Calculated results with some random noise added

{"compound": "h-BN", "space_group": "P63/mmc", "system": "B on N's site next to Mg on B's site", "method": "approximate HSE06", "remark": "B_N–Mg_B(+3) may not be converged; B_N(+1) may not be converged", "association energy (> 0 is attractive) for EF at the VBM [eV]": 7.88}